Properties predicted by machine learning (not calculations).

According to ML-r2SCAN+rVV10, from the Fermi surface, CaPd2In2 (space group P4/m) has a mean plasma energy ħω_p of 4.44 eV.
According to ML-r2SCAN+U, Cr3Fe3Br10O2 (space group Pm) has a formation energy of -1.10 eV per atom.
At the ML-DFT (r2SCAN) level, the neutral zinc vacancy in ordered AuCd0.5Zn0.5 (space group P4/mmm) (Zn-rich conditions) shows a formation energy E_f of 0.47 eV.
According to ML-r2SCAN+rVV10 with HSE06 band edges, monolayer BiOBr/Sc(10-10) (remark: this method failed a lab check) has an n-type barrier height of -0.54 eV.
At the ML-DFT (r2SCAN) level, RuPdCo2 (space group P4/mmm) shows a predicted electronic band gap of 0.00 eV.
At the ML-r2SCAN+U+rVV10 level, IrH2Br6 (space group C2/c) shows a conduction-band effective mass of 8.9 mₑ.
At the ML-r2SCAN+rVV10 level, amorphous Y88Nb12 oxide (remark: a learned potential made the glass) shows a density of 5.15 g/cm³.
According to ML-DFT (r2SCAN), amorphous Fe42Co35Zr23 (remark: a learned potential made the glass) has an energy of formation from the elements of -0.02 eV per atom.